# ML estimates for known or invented materials (not first-principles results)

ML-RPBE run on Ba12Sc9CrCo12Pt5(1 0 1) surface (P4/mmm, No. 123) finished: O adsorption energy (RPBE) = -2.19 eV
ML-r²SCAN+rVV10 with HSE06 band edges run on Ti6O(0001)/TlBiS2(0001) interface (remark: this method failed a lab check) finished: Schottky barrier height for electrons = -0.45 eV
ML-r²SCAN run on a-Al2O3/MoW interface, with 7 interfacial O atoms per nm² (remark: a learned potential made the glass; this method failed a lab check) finished: effective gate work function φ_m,eff = 4.84 eV
ML-r²SCAN run on ErInTe2 (R-3m, No. 166) finished: optical dielectric constant calculated with r2SCAN = 10.3
ML-r²SCAN+rVV10 with HSE06 band edges run on 1L MoSSe (Se side down)/TiS2 interface (remark: this method failed a lab check) finished: Schottky barrier height for electrons = 1.81 eV
ML-r²SCAN run on NbZn3/Ge(110) finished: specific interface energy γ_i = 0.95 J m-2
ML-r²SCAN with HSE06 band edges run on RuZn3/H-terminated diamond(100) (remark: this method failed a lab check) finished: Schottky barrier height for electrons = 4.91 eV
ML-r²SCAN+rVV10 run on CaNdAgTe2Se (Cmcm, No. 63), for T = 300 K finished: isotopically pure lattice thermal conductivity = 1.24 W/m-K